Surrogate-model predictions

* wurtzite AlN [P63mc], first-neighbour pair formed by a vacancy on the N sublattice and the Ga-on-N substitution: ML-estimated HSE06 fixed-charge binding energy (q = +2) 0.72 eV
* wurtzite GaN, nearest-neighbor pair of a Mn atom at an interstitial site and Mg at a Ga site: estimated HSE06 charge-conserving binding energy for Mg_Ga(-1) + Mn_i(0) → Mg_Ga–Mn_i(-1) 0.35 eV